Surrogate-model predictions

orthorhombic BaPd(010)/monoclinic Pt$_5$Se$_4$(001) | ML-predicted r2SCAN+rVV10 | work of separation 1.5 J/m²
R-3 SbI3(0001) on Cmcm La3TaO7(110) | ML-predicted r2SCAN+rVV10 | work of separation 0.4 J/m²
Pbcn W2C(010) on Cmcm CsCuO(100) | ML-predicted r2SCAN+rVV10 (remark: this method failed a lab check: work of separation) | work of separation 1.6 J/m²
Sc(0001) coating on CeO$_2$(111) (fluorite structure) | ML-predicted r2SCAN+rVV10 (remark: this method failed a lab check: a work of adhesion's change between two substrates) | work of separation 3.5 J/m²
P63/mmc TiSe(10-10) on R-3m Sr3V2O8(0001) | ML-predicted r2SCAN+rVV10 (remark: this method failed a lab check: work of separation) | work of separation 0.3 J/m²
P6/mmm ThIr5(10-10) on Cmce Bi2TeO6(010) | ML-predicted r2SCAN+rVV10 (remark: this method failed a lab check: work of separation) | work of separation 3.4 J/m²
La(001) on LiF(110) (rock salt structure) | ML-predicted r2SCAN+rVV10 (remark: this method failed a lab check: a work of adhesion's change between two substrates) | work of separation 0.6 J/m²
cubic ZrB$_{12}$(111)/hexagonal WN(0001) | ML-predicted r2SCAN+rVV10 | work of separation 6.8 J/m²
Bi(0001) on Nb2C(0001) (anti-CdI2 structure) | ML-predicted r2SCAN+rVV10 (remark: this method has passed no lab check, and failed one on pairs that react) | work of separation 2.1 J/m²
Rh(001) coating on Ca-ended CaZrO$_3$(010) (orthorhombic perovskite structure) | ML-predicted r2SCAN+rVV10 (remark: this method failed a lab check: a work of adhesion's change between two substrates) | work of separation 1.5 J/m²
Ga(010) on Mo2B(101) (CuAl2 structure) | ML-predicted r2SCAN+rVV10 (remark: this method has passed no lab check, and failed one on pairs that react) | work of separation 3.6 J/m²
hexagonal Ti(0001)/L12 Ni$_3$Si(111) | ML-predicted r2SCAN+rVV10 | work of separation 5.2 J/m²
cubic TiC(100)/inverse perovskite Ti$_3$InN(100) | ML-predicted r2SCAN+rVV10 | work of separation 4.6 J/m²
L12 ScRh$_3$(110)/orthorhombic CoGe$_2$(111) | ML-predicted r2SCAN+rVV10 | work of separation 3.9 J/m²
Ca(001) coating on TaN-ended TaN(0001) (ε-TaN structure) | ML-predicted r2SCAN+rVV10 (remark: this method has passed no lab check, and failed one on pairs that react) | work of separation 3 J/m²
β-Ta$_2$N(0001)/cubic InSb(111)A | ML-predicted r2SCAN+rVV10 (remark: this method failed a lab check: work of separation) | work of separation 2.9 J/m²
Fd-3m NdPt2(110) on Im-3m Fe(100) | ML-predicted r2SCAN+rVV10 | work of separation 3.3 J/m²
cubic SrPd$_2$(100)/WC-type ZrTe(10-10) | ML-predicted r2SCAN+rVV10 | work of separation 1.5 J/m²
face-centered cubic Pt(110)/orthorhombic In$_4$Te$_3$(010) | ML-predicted r2SCAN+rVV10 (remark: this method failed a lab check: work of separation) | work of separation 1.9 J/m²
Fm-3m CoSi2(110) on I4/mcm Pt3Ge(211) | ML-predicted r2SCAN+rVV10 | work of separation 3.7 J/m²
rhombohedral AlF$_3$(01-12)/β-CdUO$_4$(010) | ML-predicted r2SCAN+rVV10 | work of separation 0.4 J/m²
Fd-3m LuRh2(110) on Pm-3n Nb3Ge(110) | ML-predicted r2SCAN+rVV10 | work of separation 5.9 J/m²
B2 SmRh(111)/cubic TiRu(110) | ML-predicted r2SCAN+rVV10 | work of separation 3.6 J/m²
Pm-3m Ni3Ge(100) on I4/m Ta4N5(001) | ML-predicted r2SCAN+rVV10 | work of separation 3.6 J/m²